Surrogate-model predictions

Within surrogate r2SCAN+rVV10, the nickel (100) [Fm-3m]/alumina (01-12) [R-3c] interface (remark: this method failed a lab check: work of separation) is found to have a work of separation of 1.8 J/m². Within surrogate r2SCAN+rVV10, the strontium zirconate (001) [Pnma]/VFeSb (110) [F-43m] interface is found to have a work of separation of 2.2 J/m². Pm-3n V3Ge(111) on I4/mmm In(101) was studied in surrogate r2SCAN+rVV10, where its work of separation equals 2.8 J/m². Within surrogate r2SCAN+rVV10, P63/mmc BN(0001) on P63mc GaN(0001)B is found to have a work of separation of 0.5 J/m².